Rough figures, taken from calculations and perturbed at random.

Applied to antiperovskite Ti3InN(100) on top of 2H-AgAlO2(10-10) (remark: this method failed a lab check: a barrier's change between two metals on one substrate), approximate r2SCAN+rVV10 with HSE06 band edges gives the electron barrier height as about 0.60 eV.
For hexagonal ZrNi3(10-11) on top of cubic BaSe(100) (remark: this method failed a lab check: a barrier's change between two metals on one substrate), approximate r2SCAN+rVV10 with HSE06 band edges gives the electron barrier height as 0.68 eV.
The electron barrier height that approximate r2SCAN with HSE06 band edges assigns to the AlGaN2(0001)–VPd2 interface (remark: this method failed its lab check) is about 1.93 eV.
For a system consisting of MoSi2N4 monolayer supported on Nb2CS2 (remark: this method failed a lab check: a barrier's change between two contacts, against spectra), the approximate r2SCAN+rVV10 with HSE06 band edges electron barrier height is about 1.96 eV.
For reference, the approximate r2SCAN with HSE06 band edges electron barrier height for the Ge(111)–Nb3Au2 interface (remark: this method failed its lab check) is 0.54 eV.
For reference, the approximate r2SCAN with hybrid band edges electron barrier height for a film of a-Ba0.8Si0.2O1.2 on GaN (remark: a learned potential made the glass; this method failed a lab check: barrier for electrons) is 1.89 eV.
The electron barrier height obtained with approximate r2SCAN+rVV10 with HSE06 band edges for tetragonal ZrSiS(001) on top of α-CdP2(100) (remark: this method failed a lab check: a barrier's change between two metals on one substrate) is 1.69 eV.
According to approximate r2SCAN with HSE06 band edges, the electron barrier height for the SiGe(001)–NbRh interface (remark: this method failed its lab check) equals 0.78 eV.
If you need the electron barrier height for the Tl(0001)–MgWO4(−111) (wolframite type) interface, approximate r2SCAN+rVV10 with HSE06 band edges gives about 0.5 eV.
The table lists the approximate r2SCAN+rVV10 with HSE06 band edges electron barrier height for tetragonal NbAs(101) on top of cubic CdSe(110) (remark: this method failed a lab check: a barrier's change between two metals on one substrate) as -0.09 eV.
With exchange and correlation described by approximate r2SCAN with HSE06 band edges, the electron barrier height for the InP(110)–Tl interface (remark: this method failed a lab check: a barrier's change between two contacts on one III–V crystal; this method failed a lab check: a barrier's change between two nitrides or other such compounds on Si or Ge) is about -0.06 eV.
In this work, the electron barrier height for the H-terminated diamond(111)–Lu3Si5 interface (remark: this method failed its lab check) at the approximate r2SCAN with HSE06 band edges level is 4.87 eV.
The approximate r2SCAN with HSE06 band edges functional places the electron barrier height for the AlGaN2(000-1)–LaNi5 interface (remark: this method failed its lab check) at about 3.12 eV.
The approximate r2SCAN with HSE06 band edges prediction for the electron barrier height of the Si(110)–LaSi interface, with segregated Zr (remark: this method failed its lab check) is 0.52 eV.
Estimated electron barrier height for TaSi2 on c-BN(110) (remark: this method failed its lab check) (approximate r2SCAN with HSE06 band edges): 2.63 eV.
The electron barrier height obtained with approximate r2SCAN with hybrid band edges for amorphous Sc0.9Si0.1O1.55 on 4H-SiC (remark: a learned potential made the glass; this method failed a lab check: barrier for electrons) is about 0.72 eV.
We report the approximate r2SCAN with hybrid band edges electron barrier height for a film of a-Ga0.6Ge0.4O1.24N0.31 on GaN (remark: a learned potential made the glass; this method failed a lab check: barrier for electrons) as 0.45 eV.
For a system consisting of the SiGe(110)–CaGe interface, the approximate r2SCAN with HSE06 band edges electron barrier height is 0.66 eV.
